crystal, method, remark, estimated E_Tauc [eV]
amorphous Ta2O5-TiO2-SiO2 (molar ratio 30.7:44.4:24.8), ML-r2SCAN with HSE06's shift, a learned potential made the glass; this method failed a lab check, 4.40
amorphous Te35La33In32, ML-r2SCAN with HSE06's shift, a learned potential made the glass; this method failed a lab check, 1.53
amorphous Se66Sb20In14, ML-r2SCAN with HSE06's shift, a learned potential made the glass; this method failed a lab check, 1.30
amorphous HfO2-Y2O3 (molar ratio 86.4:13.6), ML-r2SCAN with HSE06's shift, a learned potential made the glass; this method failed a lab check, 5.49
amorphous Te77Zr16In6Ga1, ML-r2SCAN with HSE06's shift, a learned potential made the glass; this method failed a lab check, 0.83
amorphous Si0.51Ti0.35Zr0.14O0.96N0.69, ML-r2SCAN with HSE06's shift, a learned potential made the glass; this method failed a lab check, 3.37
amorphous Se98Si2, ML-r2SCAN with HSE06's shift, a learned potential made the glass; this method failed a lab check, 1.49
amorphous Se51Ge26S23, ML-r2SCAN with HSE06's shift, a learned potential made the glass; this method failed a lab check, 1.90
amorphous Ti68Te32 oxide, ML-r2SCAN with HSE06's shift, a learned potential made the glass; this method failed a lab check, 3.68
amorphous SiO2-Ga2O3-Ta2O5 (molar ratio 58.2:25.5:16.3), ML-r2SCAN with HSE06's shift, a learned potential made the glass; this method failed a lab check, 5.16
amorphous ZrO2-SiO2-HfO2-PbO (molar ratio 39:22:22:17), ML-r2SCAN with HSE06's shift, a learned potential made the glass; this method failed a lab check, 4.53
amorphous Hf0.58Al0.42O0.52N0.85, ML-r2SCAN with HSE06's shift, a learned potential made the glass; this method failed a lab check, 3.39
amorphous Si0.69Al0.31O0.88N0.64, ML-r2SCAN with HSE06's shift, a learned potential made the glass; this method failed a lab check, 5.32
amorphous Hf79Zr21 oxynitride with 20% N, ML-r2SCAN with HSE06's shift, a learned potential made the glass; this method failed a lab check, 3.82
amorphous Si0.75Ta0.25O1.15N0.65, ML-r2SCAN with HSE06's shift, a learned potential made the glass; this method failed a lab check, 3.78
amorphous Al2O3-Ga2O3-BaO (molar ratio 48.2:30.4:21.4), ML-r2SCAN with HSE06's shift, a learned potential made the glass; this method failed a lab check, 4.44
amorphous ZrO2-SrO (molar ratio 62:38), ML-r2SCAN with HSE06's shift, a learned potential made the glass; this method failed a lab check, 5.26
amorphous Ta0.84La0.09B0.07O1.03N0.88, ML-r2SCAN with HSE06's shift, a learned potential made the glass; this method failed a lab check, 3.27
amorphous La2O3-Al2O3-TiO2-Y2O3 (molar ratio 38.3:28.7:26.1:7), ML-r2SCAN with HSE06's shift, a learned potential made the glass; this method failed a lab check, 4.80
amorphous Si0.81Al0.1Ba0.09O0.31N1.03, ML-r2SCAN with HSE06's shift, a learned potential made the glass; this method failed a lab check, 4.55
amorphous Zn61Ga26Ge8In5 oxide, ML-r2SCAN with HSE06's shift, a learned potential made the glass; this method failed a lab check, 2.61
amorphous Sb5S72Te23, ML-r2SCAN with HSE06's shift, a learned potential made the glass; this method failed a lab check, 1.16
amorphous HfO2-SrO-ZrO2 (molar ratio 65:24:11), ML-r2SCAN with HSE06's shift, a learned potential made the glass; this method failed a lab check, 5.47
amorphous Te35Se34Ge16Sb15, ML-r2SCAN with HSE06's shift, a learned potential made the glass; this method failed a lab check, 0.99